Estimates from a network trained on simulations for possibly hypothetical materials.

monolayer InSe on PdTe2 by ML-r2SCAN+rVV10 => unrelaxed work of separation 0.28 J/m²
monolayer SnO supported on HfN (100) by ML-r2SCAN+rVV10 => unrelaxed work of separation 1.18 J/m²
monolayer GaS supported on MoSi2 (110) by ML-r2SCAN+rVV10 => unrelaxed work of separation 0.58 J/m²
monolayer MoSi2N4 supported on Td-MoTe2 by ML-r2SCAN+rVV10 => unrelaxed work of separation 0.27 J/m²
monolayer WSSe (S side down) supported on Ni (111) by ML-r2SCAN+rVV10 => unrelaxed work of separation 1.26 J/m²
monolayer phosphorene supported on ZrSiS by ML-r2SCAN+rVV10 => unrelaxed work of separation 0.31 J/m²
monolayer α-In2Se3 (octahedral In down) supported on WSi2 (110) by ML-r2SCAN+rVV10 => unrelaxed work of separation 1.44 J/m²
monolayer PbI2 on Mo(111) by ML-r2SCAN+rVV10 => unrelaxed work of separation 0.74 J/m²
monolayer SnS2 supported on In (001) by ML-r2SCAN+rVV10 => unrelaxed work of separation 0.86 J/m²
monolayer SnS supported on AuAl2 (111) by ML-r2SCAN+rVV10 => unrelaxed work of separation 1.16 J/m²
monolayer antimonene on NiSi2(111) by ML-r2SCAN+rVV10 => unrelaxed work of separation 0.79 J/m²
monolayer α-In2Se3 (tetrahedral In down) supported on Al (110) by ML-r2SCAN+rVV10 => unrelaxed work of separation 0.71 J/m²
monolayer ZrSe2 on Zn(0001) by ML-r2SCAN+rVV10 => unrelaxed work of separation 0.56 J/m²
monolayer InSe supported on Sb (0001) by ML-r2SCAN+rVV10 => unrelaxed work of separation 0.23 J/m²
monolayer SnSe2 on WSi2(110) by ML-r2SCAN+rVV10 => unrelaxed work of separation 2.58 J/m²
monolayer Bi2Se3 supported on Tl (0001) by ML-r2SCAN+rVV10 => unrelaxed work of separation 0.52 J/m²
monolayer GaTe supported on MoSi2 (110) by ML-r2SCAN+rVV10 => unrelaxed work of separation 0.81 J/m²
monolayer SnO on IrO2(110) by ML-r2SCAN+rVV10 => unrelaxed work of separation 2.11 J/m²
monolayer antimonene supported on Cu3Au (111) by ML-r2SCAN+rVV10 => unrelaxed work of separation 1.13 J/m²
monolayer α-In2Se3 (octahedral In down) supported on Os (0001) by ML-r2SCAN+rVV10 => unrelaxed work of separation 2.54 J/m²
monolayer antimonene on Sc(0001) by ML-r2SCAN+rVV10 => unrelaxed work of separation 3.53 J/m²
monolayer MoSSe (Se side down) supported on Ti2CCl2 by ML-r2SCAN+rVV10 => unrelaxed work of separation 0.29 J/m²
monolayer Sb2Te3 supported on Nb (110) by ML-r2SCAN+rVV10 => unrelaxed work of separation 3.68 J/m²
monolayer SnSe2 supported on Tl (0001) by ML-r2SCAN+rVV10 => unrelaxed work of separation 0.75 J/m²